Estimates, from a fitted model

Columns: ML-estimated Young modulus [GPa]; ML-estimated thermal expansion coefficient [10⁻⁶/K]; ML-estimated energy of formation [eV/at.]
CdSiNi2Sb2 110 13 -0.26
Mg3CuNi2 100 18 -0.15
Sm3BO6 (R-3) 150 8 -3.61
LuMgAg4 90 18 -0.23
Mg3CaO4 250 12 -3.14
cubic F (#225) 9 43 -0.16
Li6Y2Bi2S9 67 17 -1.41
Zr3Si0.32Ge0.68C2 280 8 -1.00
B4.222C0.25N0.75 480 5.9 -0.38
SnB 160 9 0.05
Mn6Pt16Ge7 120 13 -0.49
V0.77Al0.23 150 9 -0.20
Ce0.2Ta0.8 100 5.3 0.01
Mn1.33Cr1.33Rh5B2 240 11 -0.38
Ba2TaCrCu2O8 170 11 -2.46
SmGd2TaO7 200 8 -3.66
Pd0.91Rh0.09 150 12 0.01
CuCo 160 15 0.07
Ga(FeB)2 250 14 -0.28
Sc2SnC 150 10 -0.79
Hf2CoC 220 6.6 -0.67
InAsO4 120 6.2 -1.69
Si2Ru 270 7.2 -0.50
BaScSi 67 12 -0.63